Machine-learning estimates, not calculations

[ML-predicted HSE06] β-Ga2O3 (C2/m), C on O's site next to Y on Ga's site (remark: shallow levels aren't counted): +2/+1 level relative to the VBM = 2.43 eV
[ML-predicted HSE06] cuprite Cu2O, Re_Cu-Sn_Cu pair (remark: shallow levels aren't counted): energy of the +2/+1 transition above the valence band top = 0.71 eV
[ML-HSE06] ZnTe (F-43m), complex of a La_Zn substitution and Si substituting for Zn (remark: shallow levels aren't counted): +1/-1 thermodynamic level (from VBM) = 1.91 eV
[ML-estimated HSE06] rutile SnO2, In on Sn's site next to interstitial Co (remark: shallow levels aren't counted): +2/+1 level relative to the VBM = 0.84 eV
[surrogate HSE06] sinoite (Si2N2O), Se atom occupying an O site beside substitutional Cd on the Si sublattice (remark: shallow levels aren't counted): (+1/0) level measured from the valence band maximum = 1.35 eV
[ML-estimated HSE06] ceria (CeO2) (Fm-3m), Mg-on-Ce substitution with the As_Ce substitutional defect as its nearest neighbour (remark: shallow levels aren't counted): -1/-3 ionization level above the VBM = 2.83 eV
[surrogate HSE06] hexagonal La2O3 (P-3m1), S_O-V_La pair (remark: shallow levels aren't counted): -1/-3 level, VBM-referenced = 2.79 eV
[ML-HSE06] wurtzite ZnO, nearest-neighbor pair of Te on the O site and In replacing a Zn atom (remark: shallow levels aren't counted): +2/+1 level relative to the VBM = 0.01 eV
[ML-predicted HSE06] α-Al2O3, complex of Fe at an Al site and a vacant Al site (remark: shallow levels aren't counted): position of the 0/-1 level above the VBM = 1.28 eV
[estimated HSE06] rock-salt MgO, S atom occupying an O site next to a Cu interstitial (remark: shallow levels aren't counted): transition level above valence band (+3/+2) = 0.36 eV
[ML-HSE06] bixbyite Sc2O3, substitutional Mg on the Sc site as a nearest neighbour of a single Na atom replacing Sc (remark: shallow levels aren't counted): ε(0/-1) referenced to the valence band edge = 0.91 eV
[ML-HSE06] zinc-blende InP (F-43m), Sn on In's site next to interstitial vanadium (V, which isn't a vacancy) (remark: shallow levels aren't counted): (1+/0) charge transition level above the VBM = 1.22 eV
[ML-HSE06] α-CaF2, Mg on the Ca site next to a Cu_i interstitial (remark: shallow levels aren't counted): ε(+1/-1) above the valence band maximum = 7.75 eV
[ML-predicted HSE06] ZrSiO4 (I41/amd), nitrogen replacing an oxygen atom next to titanium in place of one zirconium atom (remark: shallow levels aren't counted): transition level above valence band (-1/-2) = 4.65 eV
[surrogate HSE06] monoclinic HfO2 (P21/c), Cu at a Hf site next to In replacing a Hf atom (remark: shallow levels aren't counted): 0/-1 charge-state transition energy above the VBM = 0.92 eV
[ML-estimated HSE06] bixbyite Y2O3, Ti_Y-Zr_Y complex (remark: shallow levels aren't counted): 0/-1 ionization level above the VBM = 5.27 eV
[ML-estimated HSE06] 2H-MoS2 (P63/mmc), nearest-neighbor pair of an extra, interstitial chromium atom and rhenium replacing a molybdenum atom (remark: shallow levels aren't counted): E(+1/0) − E_VBM = 1.34 eV
[estimated HSE06] cubic BAs, carbon replacing an arsenic atom next to sodium at a boron site (remark: shallow levels aren't counted): transition level for -1/-2 relative to the VBM = 1.22 eV
[ML-HSE06] wurtzite GaN, S_N substitution next to an extra, interstitial Mn atom (remark: shallow levels aren't counted): thermodynamic charge transition level (+4/+3) from the valence band = 0.17 eV
[surrogate HSE06] alpha-quartz SiO2 (P3221), complex of K in place of one Si atom and substitutional P on the Si sublattice (remark: shallow levels aren't counted): transition level above valence band (0/-1) = 2.56 eV
[surrogate HSE06] tetragonal SrTiO3 (I4/mcm), I_O substitution paired with silicon in place of one oxygen atom (remark: shallow levels aren't counted): +5/+3 level, VBM-referenced = 2.2 eV
[surrogate HSE06] monoclinic ZrO2, vacancy of Zr next to interstitial Co (remark: shallow levels aren't counted): E(-3/-4) − E_VBM = 5 eV
[ML-HSE06] zinc-blende ZnS (F-43m), V_Zn vacancy next to a F_i interstitial (remark: shallow levels aren't counted): ε(+1/0) − E_V = 0.44 eV
[estimated HSE06] 2H-WSe2 (P63/mmc), 1NN complex of Re occupying one W site with one La atom in place of a host W atom (remark: shallow levels aren't counted): transition level for +1/0 relative to the VBM = 0.06 eV
[ML-estimated HSE06] 4H-SiC, complex of oxygen at a carbon site and interstitial cobalt (remark: shallow levels aren't counted): ε(+2/+1) above the valence band maximum = 1.04 eV
[ML-predicted HSE06] bulk hexagonal BN, In on B's site next to O on N's site (remark: shallow levels aren't counted): ε(0/-1) − E_V = 3.87 eV
[ML-HSE06] anatase TiO2, V_Ti vacancy next to a Fe_i interstitial (remark: shallow levels aren't counted): transition level for +3/+2 relative to the VBM = 1.13 eV
[ML-estimated HSE06] zinc-blende GaAs (F-43m), Na substituting for Ga paired with Se on the As site (remark: shallow levels aren't counted): location of ε(0/-1) above the valence band edge = 0.07 eV
[estimated HSE06] α-BeO, nearest-neighbor pair of a vacancy on the O site and Ga replacing a Be atom (remark: shallow levels aren't counted): ε(+1/0) − E_V = 6.66 eV
[estimated HSE06] hafnon, HfSiO4, nearest-neighbour pair of Re substituting for Si and Al substituting for Hf (remark: shallow levels aren't counted): transition level above valence band (+1/0) = 3.17 eV
[ML-predicted HSE06] wurtzite AlN, Cl_i-Cl_i complex (remark: shallow levels aren't counted): ε(+1/0) referenced to the valence band edge = 2.55 eV
[surrogate HSE06] C (Fd-3m), Ti on C's site next to interstitial F (remark: shallow levels aren't counted): ε(0/-1) − E_V = 2.03 eV